These calculated values have been blurred a little, so none is exact.

[approximate DFT-r2SCAN] The conduction band offset (Al0.25Ga0.75N less GaN) for the interface of Al0.25Ga0.75N on GaN(0001) is 0.26 eV.
Within the approximate DFT-HSE06 approximation, the conduction band offset (In0.5Al0.5As less In0.5Ga0.5As) for the In0.5Al0.5As-on-In0.5Ga0.5As(001) heterointerface takes the value 0.56 eV.
Modelling the In0.25Ga0.75N-on-GaN(0001) heterointerface with approximate DFT-HSE06, one finds that the conduction band offset (In0.25Ga0.75N less GaN) is -0.6 eV.
The entry for the In0.25Ga0.75N-on-GaN(0001) heterointerface records the approximate DFT-r2SCAN conduction band offset (In0.25Ga0.75N less GaN) as -0.7 eV.
At the approximate DFT-HSE06 level, the conduction band offset (Si0.75Ge0.25 less Si) for the heterojunction formed by Si0.75Ge0.25 on (110)-oriented Si (remark: the alloy is an ordered stand-in) is about -0.26 eV.
For the heterojunction formed by Si0.75Ge0.25 on (110)-oriented Si (remark: the alloy is an ordered stand-in), the approximate DFT-HSE06 conduction band offset (Si0.75Ge0.25 less Si) is about -0.03 eV.
Going by approximate DFT-HSE06, the conduction band offset (Ge less Si0.25Ge0.75) for the interface of Ge on Si0.25Ge0.75(001) (remark: the alloy is an ordered stand-in) should be about 0.3 eV.
For reference, the approximate DFT-HSE06 conduction band offset (Al0.5Ga0.5As less GaAs) for the interface of Al0.5Ga0.5As on GaAs(001) is about 0.39 eV.
Checked the approximate DFT-HSE06 conduction band offset (In0.5Al0.5As less InP) for the In0.5Al0.5As-on-InP(001) heterointerface and got about 0.19 eV.
The approximate DFT-r2SCAN functional places the conduction band offset (In0.25Ga0.75As less GaAs) for the interface of In0.25Ga0.75As on GaAs(001) at -0.1 eV.
Here the conduction band offset (In0.25Ga0.75As less GaAs) for the interface of In0.25Ga0.75As on GaAs(001) is given by approximate DFT-HSE06 as about -0.34 eV.
The entry for the In0.5Ga0.5As-on-InP(001) heterointerface records the approximate DFT-r2SCAN conduction band offset (In0.5Ga0.5As less InP) as -0.42 eV.
Based on approximate DFT-HSE06, the conduction band offset (Ge less Si) for the Ge/Si(001) heterojunction is estimated at 0.35 eV.
Next is the interface of Ge on Si(111), where approximate DFT-HSE06 puts the conduction band offset (Ge less Si) at about 0.49 eV.
Estimated conduction band offset (GaAs less Ge) for the heterojunction formed by GaAs on (110)-oriented Ge (approximate DFT-HSE06): about 0.09 eV.
For the In0.5Ga0.5P-on-GaAs(001) heterointerface, we find the approximate DFT-r2SCAN conduction band offset (In0.5Ga0.5P less GaAs) to be 0.1 eV.
Going by approximate DFT-HSE06, the conduction band offset (Al0.5Ga0.5As less GaAs) for the Al0.5Ga0.5As-on-GaAs(001) heterointerface should be about 0.4 eV.
